Calculated results with some random noise added

Task: estimate the approximate HSE06 result for the Sc_Hf-Y_Hf pair in monoclinic HfO2 in P21/c (remark: the host may rearrange around Sc_Hf–Y_Hf(+2); the host may rearrange around Sc_Hf(+1); the host may rearrange around Y_Hf(+1)).
Answer: pair binding energy at total charge +2 1.16 eV